Estimates, from a fitted model

# ML-estimated bandgap [eV]; ML-estimated highest optical phonon frequency [cm⁻¹]
HfK0.08Tl1.92PbS4: 1.55 307
Bi2Te1.44Se1.56: 0.23 158
Hf2N2S2Zn: 2.12 603
MgGeP2: 2.08 404
SnS1.87Se0.13: 2.01 345
MgO3Sr: 4.75 739
Ge0.68Sn0.32O2: 4.13 874
Sb0.2C0.8: 1.79 1539
CoBi2O6: 0.97 663
AlAuBaF2O3 (No. 190): 2.70 792
Ag2F2O6Se2Si: 3.49 926
MoO7WZn2: 2.51 882
CeOS2Sb: 0.97 481
Fe0.1445Mg0.0255ZrS2: 0.93 366
Li4.3Cr0.7TeO6: 2.70 713
Cu1.69Al0.9Se1.31: 1.99 387
Zn0.25Cd0.75F2: 6.62 427
Al1.1Ga0.9O3: 6.41 766
Al3BO9Te: 5.21 1235
Gd1.2Fe0.8O3 (No. 12): 2.37 668
Nb5.8Ta0.2I11: 0.95 260
Br5Sb: 2.19 270
CdGa4Sb4Se: 0.80 242
ScMn0.2Fe1.8ClO4: 1.73 741